Learned estimates of DFT results for possibly hypothetical materials (not first-principles results)

formula & theory & remark & result \\
\hline
LuTa/amorphous ZrO2 gate stack & ML-r²SCAN & a learned potential made the glass; this method failed a lab check & effective workfunction Φ_eff 3.58 eV \\
non-crystalline Se0.43W0.42Sb0.15 & ML-r2SCAN with HSE06's shift & a learned potential made the glass; this method failed a lab check & predicted Tauc optical gap 1.78 eV \\